Surrogate-model predictions

ML-r²SCAN+rVV10 predicts that orthorhombic SnS(100) with a NaCl-type NaI(110) overlayer has a work of interfacial separation of 0.26 J m⁻².

ML-r²SCAN+rVV10 predicts that orthorhombic Ti3B4(001) with a Mn5Si3-type Ti5Si3(10-11) overlayer has a work of interfacial separation of 3.66 J m⁻².

ML-r²SCAN+rVV10 predicts that Zn(0001) on ZrO2-terminated BaZrO3(001) (remark: this method failed a lab check: a work of adhesion's change between two substrates) has a work of separation (WoS) of 0.74 J m⁻².

ML-r²SCAN+rVV10 gives Cmcm La3TaO7(110) on C2/c MgGeO3(11-1) a work of interfacial separation of 2.09 J m⁻².

ML-r²SCAN+rVV10 predicts that Fm-3m Ca(111) on R3m ZrCl2(0001) (remark: this method failed a lab check: work of separation) has a work of interfacial separation of 0.33 J m⁻².

ML-r²SCAN+rVV10 predicts that Y(0001) on TaSi2(10−11) (remark: this method has passed no lab check, and failed one on pairs that react) has a work of separation (WoS) of 3.05 J m⁻².

ML-r²SCAN+rVV10 predicts that cubic Rb2SnCl6(110) with a cubic Ge(111) overlayer has a work of interfacial separation of 0.52 J m⁻².

ML-r²SCAN+rVV10 gives P-3m1 MgBr2(0001) on P212121 BeO2H2(001) a work of interfacial separation of 0.18 J m⁻².

ML-r²SCAN+rVV10 gives rhombohedral LaAlO3(10-11) with an orthorhombic Si2N2O(110) overlayer a work of interfacial separation of 2.44 J m⁻².

ML-r²SCAN+rVV10 predicts that hexagonal Ta5N6(10-10) with a cubic ScS(100) overlayer has a work of interfacial separation of 3.14 J m⁻².

ML-r²SCAN+rVV10 predicts that orthorhombic SrGd2O4(100) with a trigonal MgBr2(0001) overlayer has a work of interfacial separation of 0.25 J m⁻².

ML-r²SCAN+rVV10 predicts that cubic PbSe(111) with a cubic VH2(111) overlayer (remark: this method failed a lab check: work of separation) has a work of interfacial separation of 0.46 J m⁻².

ML-r²SCAN+rVV10 predicts that orthorhombic MgTe2O5(010) with a tetragonal RbAgO(110) overlayer has a work of interfacial separation of 0.7 J m⁻².

ML-r²SCAN+rVV10 gives tetragonal AgGaS2(101) with a hexagonal MoSe2(0001) overlayer a work of interfacial separation of 0.32 J m⁻².

ML-r²SCAN+rVV10 gives tetragonal CdSnP2(100) with a face-centered cubic Al(100) overlayer (remark: this method failed a lab check: work of separation) a work of interfacial separation of 1.23 J m⁻².

ML-r²SCAN+rVV10 predicts that rhombohedral Sb(01-15) with a rhombohedral PdCoO2(0001) overlayer has a work of interfacial separation of 2.96 J m⁻².

ML-r²SCAN+rVV10 predicts that trigonal CaMg2Bi2(0001) with an orthorhombic MoGe2(001) overlayer (remark: this method failed a lab check: work of separation) has a work of interfacial separation of 1.54 J m⁻².

ML-r²SCAN+rVV10 gives cubic GaAs(110) with a tetragonal AlInAs2(001) [zincblende (100)] overlayer a work of interfacial separation of 0.8 J m⁻².

ML-r²SCAN+rVV10 gives cubic Ge(110) with a C49 HfGe2(021) overlayer (remark: this method failed a lab check: work of separation) a work of interfacial separation of 1.46 J m⁻².

ML-r²SCAN+rVV10 predicts that trigonal CaZn2P2(0001) with a cubic AlAs(111)A overlayer has a work of interfacial separation of 1.3 J m⁻².

ML-r²SCAN+rVV10 predicts that tetragonal Si3Ge(112) [diamond structure (110)] with a hexagonal NbB2(10-11) overlayer (remark: this method failed a lab check: work of separation) has a work of interfacial separation of 2.23 J m⁻².

ML-r²SCAN+rVV10 gives tetragonal Zr2Si(101) with a cubic TaN(100) overlayer a work of interfacial separation of 2.52 J m⁻².

ML-r²SCAN+rVV10 gives P63/mmc V2AlC(0001) on Cmcm CaPtO3(110) (remark: this method failed a lab check: work of separation) a work of interfacial separation of 5.64 J m⁻².

ML-r²SCAN+rVV10 predicts that orthorhombic NiFe2O4(100) [spinel (110)] with a cubic CsAu(100) overlayer has a work of interfacial separation of 1.06 J m⁻².

ML-r²SCAN+rVV10 gives Sb(0001) on B-terminated MgB2(10−14) (remark: this method has passed no lab check, and failed one on pairs that react) a work of separation (WoS) of 0.57 J m⁻².

ML-r²SCAN+rVV10 gives orthorhombic V3B4(001) with a cubic Mo3Si(100) overlayer a work of interfacial separation of 5.05 J m⁻².

ML-r²SCAN+rVV10 gives P6/mmm YGa2(0001) on I4/mcm TiSb2(112) a work of interfacial separation of 2.27 J m⁻².

ML-r²SCAN+rVV10 gives orthorhombic Pt2Ge3(100) with a cubic ScSb(100) overlayer a work of interfacial separation of 1.92 J m⁻².

ML-r²SCAN+rVV10 gives tetragonal CuGaS2(110) with a cubic Nb3Sn(110) overlayer (remark: this method failed a lab check: work of separation) a work of interfacial separation of 3.11 J m⁻².

ML-r²SCAN+rVV10 predicts that monoclinic NbAs2(20-1) with a tetragonal ZrSiS(001) overlayer has a work of interfacial separation of 0.7 J m⁻².

ML-r²SCAN+rVV10 gives tetragonal Zr5Te4(110) with a Cu3Au-type HfIr3(100) overlayer a work of interfacial separation of 2.79 J m⁻².

ML-r²SCAN+rVV10 gives Pnma ZrGe(010) on Pnma TiSi(110) a work of interfacial separation of 2.35 J m⁻².